amorphous In80W13Mg7 oxide by ML-r2SCAN+rVV10 (remark: a learned potential made the glass) → Young's modulus 99 GPa